# Neural-network predictions for possibly hypothetical materials (not simulated directly)

[ML-r2SCAN] CuAu2Zn6 in C2/m, (001) surface: surface energy = 0.91 J/m2
[ML-r2SCAN with HSE06 band edges] Sr3B2S6 in C2/c, No. 15, H_S (remark: further charges may be stable): transition level above valence band (+1/0) = 2.04 eV